| compound | theory | remark | result |
|---|---|---|---|
| film of a-Pr$_{0.6}$Al$_{0.4}$O$_{1.5}$ on 4H-SiC | ML-r2SCAN with hybrid band edges | a learned potential made the glass; this method failed a lab check; 4f levels left out | ΔE$_c$ (Pr$_{0.6}$Al$_{0.4}$O$_{1.5}$ relative to 4H-SiC) 0.58 eV |
| film of a-B$_{0.9}$Ta$_{0.1}$O$_{1.6}$ on GaN | ML-r2SCAN with hybrid band edges | a learned potential made the glass; this method failed a lab check | ΔE$_c$ (B$_{0.9}$Ta$_{0.1}$O$_{1.6}$ relative to GaN) 3.37 eV |
| film of a-Zr$_2$La$_2$O$_7$ on 4H-SiC | ML-r2SCAN with hybrid band edges | a learned potential made the glass; this method failed a lab check | ΔE$_c$ (Zr$_2$La$_2$O$_7$ relative to 4H-SiC) 0.34 eV |
| film of a-Si$_{0.6}$Ca$_{0.4}$O$_{1.6}$ on GaN | ML-r2SCAN with hybrid band edges | a learned potential made the glass; this method failed a lab check | ΔE$_c$ (Si$_{0.6}$Ca$_{0.4}$O$_{1.6}$ relative to GaN) 3.10 eV |
| amorphous Y0.6Al0.4O1.5 on 4H-SiC | ML-r2SCAN with hybrid band edges | a learned potential made the glass; this method failed a lab check | ΔE$_c$ (Y$_{0.6}$Al$_{0.4}$O$_{1.5}$ relative to 4H-SiC) 0.57 eV |
| amorphous PLuO4 on InGaAs2 | ML-r2SCAN with hybrid band edges | a learned potential made the glass; this method failed a lab check | ΔE$_c$ (PLuO$_4$ relative to InGaAs$_2$) 4.22 eV |
| film of a-Sr$_{0.5}$Ti$_{0.5}$O$_{1.29}$N$_{0.14}$ on SiGe$_3$ | ML-r2SCAN with hybrid band edges | a learned potential made the glass; this method failed a lab check | ΔE$_c$ (Sr$_{0.5}$Ti$_{0.5}$O$_{1.29}$N$_{0.14}$ relative to SiGe$_3$) 1.87 eV |
| amorphous Tm0.7Sn0.3O1.65 on 4H-SiC | ML-r2SCAN with hybrid band edges | a learned potential made the glass; this method failed a lab check; 4f levels left out | ΔE$_c$ (Tm$_{0.7}$Sn$_{0.3}$O$_{1.65}$ relative to 4H-SiC) -0.66 eV |
| film of a-Hf$_{0.9}$Sr$_{0.1}$O$_{1.9}$ on GaN | ML-r2SCAN with hybrid band edges | a learned potential made the glass; this method failed a lab check | ΔE$_c$ (Hf$_{0.9}$Sr$_{0.1}$O$_{1.9}$ relative to GaN) 1.97 eV |
| film of a-Al$_{0.5}$Mg$_{0.5}$O$_{0.91}$N$_{0.23}$ on GaSb | ML-r2SCAN with hybrid band edges | a learned potential made the glass; this method failed a lab check | ΔE$_c$ (Al$_{0.5}$Mg$_{0.5}$O$_{0.91}$N$_{0.23}$ relative to GaSb) 1.79 eV |
| film of a-Nb$_{0.9}$Mg$_{0.1}$O$_{1.43}$N$_{0.61}$ on GaN | ML-r2SCAN with hybrid band edges | a learned potential made the glass; this method failed a lab check | ΔE$_c$ (Nb$_{0.9}$Mg$_{0.1}$O$_{1.43}$N$_{0.61}$ relative to GaN) 0.21 eV |
| film of a-Al$_{0.7}$Lu$_{0.3}$O$_{1.5}$ on GaN | ML-r2SCAN with hybrid band edges | a learned potential made the glass; this method failed a lab check | ΔE$_c$ (Al$_{0.7}$Lu$_{0.3}$O$_{1.5}$ relative to GaN) 2.17 eV |